Machine-learning estimates, not calculations

Cmcm HfGe2(021) on F-43m AlSb(110) / ML-predicted r²SCAN+rVV10 (remark: this method failed a lab check: work of separation) / work of separation per unit area: 1.02 J/m²
rhombohedral PtTe(0001)/hexagonal Ta<sub>2</sub>AlC(0001) interface / ML-predicted r²SCAN+rVV10 / work of separation per unit area: 2.34 J/m²
hexagonal Ru(0001)/hexagonal MnTe(0001) interface / ML-predicted r²SCAN+rVV10 (remark: this method failed a lab check: work of separation) / work of separation per unit area: 1.93 J/m²
Y(0001) coating on MoO<sub>2</sub>(100) (tugarinovite structure) / ML-predicted r²SCAN+rVV10 (remark: this method has passed no lab check, and failed one on pairs that react) / interface separation energy: 3.29 J/m²
P63/m Nb3Se4(10-10) on Pm-3m YAg(110) / ML-predicted r²SCAN+rVV10 / work of separation per unit area: 1.89 J/m²
rutile-type IrO<sub>2</sub>(100)/face-centered cubic Pt(100) interface / ML-predicted r²SCAN+rVV10 / work of separation per unit area: 2.55 J/m²
orthorhombic BaZnOS(010)/cubic RuS<sub>2</sub>(100) interface / ML-predicted r²SCAN+rVV10 / work of separation per unit area: 0.82 J/m²
hexagonal NbN(10-10)/cubic ThN(100) interface / ML-predicted r²SCAN+rVV10 / work of separation per unit area: 2.64 J/m²
palmierite-type Sr<sub>3</sub>V<sub>2</sub>O<sub>8</sub>(01-12)/cubic Cu<sub>3</sub>VS<sub>4</sub>(110) interface / ML-predicted r²SCAN+rVV10 / work of separation per unit area: 1.03 J/m²
Im-3m Mo(110) on P4/nmm PaAs2(001) / ML-predicted r²SCAN+rVV10 / work of separation per unit area: 3.08 J/m²
tetragonal CuAl<sub>2</sub>(110)/cubic Sc<sub>3</sub>InN(111) interface / ML-predicted r²SCAN+rVV10 / work of separation per unit area: 2.59 J/m²
cubic Fe<sub>3</sub>O<sub>4</sub>(100)/hexagonal LaGa<sub>2</sub>(10-12) interface / ML-predicted r²SCAN+rVV10 / work of separation per unit area: 1.84 J/m²
orthorhombic Ag<sub>3</sub>Sn(100)/cubic Ge(111) interface / ML-predicted r²SCAN+rVV10 (remark: this method failed a lab check: work of separation) / work of separation per unit area: 1.63 J/m²
I4/mmm La2O2Te(103) on Pnma SnSe(100) / ML-predicted r²SCAN+rVV10 / work of separation per unit area: 0.6 J/m²
Im-3m Cr(111) on P63mc Ru7B3(0001) / ML-predicted r²SCAN+rVV10 / work of separation per unit area: 5.33 J/m²
α-Ga(001)/trigonal Ti<sub>3</sub>O(0001) interface / ML-predicted r²SCAN+rVV10 / work of separation per unit area: 3.43 J/m²
Pd(111) coating on Ta<sub>2</sub>C(0001) (anti-CdI2 structure) / ML-predicted r²SCAN+rVV10 (remark: this method has passed no lab check, and failed one on pairs that react) / interface separation energy: 5.62 J/m²
P213 RuGe(110) on Fm-3m CdF2(110) / ML-predicted r²SCAN+rVV10 / work of separation per unit area: 0.81 J/m²
monoclinic HfO<sub>2</sub>(10-1)/rhombohedral ScAlCO(01-12) interface / ML-predicted r²SCAN+rVV10 / work of separation per unit area: 1.59 J/m²
cubic TiW(100) [bcc (100)]/cubic ScAs(100) interface / ML-predicted r²SCAN+rVV10 / work of separation per unit area: 2.2 J/m²
monoclinic TiS<sub>3</sub>(10-1)/rhombohedral CuInO<sub>2</sub>(11-20) interface / ML-predicted r²SCAN+rVV10 / work of separation per unit area: 0.66 J/m²
full-Heusler Co<sub>2</sub>FeAl(111)/cubic PtAl(111) interface / ML-predicted r²SCAN+rVV10 / work of separation per unit area: 4.67 J/m²
anti-ThCr2Si2-type Gd<sub>2</sub>BiO<sub>2</sub>(001)/tetragonal BaSrTi<sub>2</sub>O<sub>6</sub>(110) [perovskite (100)] interface / ML-predicted r²SCAN+rVV10 (remark: this method failed a lab check: work of separation) / work of separation per unit area: 3 J/m²
Pmn21 WTe2(001) on R-3 CrI3(0001) / ML-predicted r²SCAN+rVV10 (remark: this method failed a lab check: work of separation) / work of separation per unit area: 0.28 J/m²
Sc(0001) coating on Nb<sub>2</sub>C(01−11) (anti-CdI2 structure) / ML-predicted r²SCAN+rVV10 (remark: this method has passed no lab check, and failed one on pairs that react) / interface separation energy: 3.49 J/m²
orthorhombic RuB<sub>2</sub>(001)/face-centered cubic Ac(111) interface / ML-predicted r²SCAN+rVV10 / work of separation per unit area: 3.15 J/m²
hexagonal Nb<sub>4</sub>AlC<sub>3</sub>(0001)/hexagonal FeSn(10-10) interface / ML-predicted r²SCAN+rVV10 / work of separation per unit area: 3.39 J/m²
cubic TiRu(110)/tetragonal TiAl(110) interface / ML-predicted r²SCAN+rVV10 / work of separation per unit area: 3.99 J/m²
I4/mmm WSi2(110) on P63/mmc Zr(10-11) / ML-predicted r²SCAN+rVV10 / work of separation per unit area: 4.14 J/m²
fcc Cu(110)/rhombohedral RbTmS<sub>2</sub>(10-14) interface / ML-predicted r²SCAN+rVV10 (remark: this method failed a lab check: work of separation) / work of separation per unit area: 1.19 J/m²
hexagonal La<sub>10</sub>Si<sub>8</sub>O<sub>3</sub>(10-10)/tetragonal CuBSe<sub>2</sub>(110) interface / ML-predicted r²SCAN+rVV10 (remark: this method failed a lab check: work of separation) / work of separation per unit area: 1.12 J/m²
Pt<sub>3</sub>Sn(111) coating on IrO<sub>2</sub>(110) (rutile structure) / ML-predicted r²SCAN+rVV10 (remark: this method has passed no lab check, and failed one on pairs that react) / interface separation energy: 2.26 J/m²